Estimated by a model fitted to DFT

We ran estimated HSE06 on Al on Ti's site next to Cd on Sr's site in tetragonal SrTiO3 (I4/mcm) and found that its binding energy (positive if they attract) (Al_Ti(-1) + Cd_Sr(0) → Al_Ti–Cd_Sr(-1)) is -0.03 eV.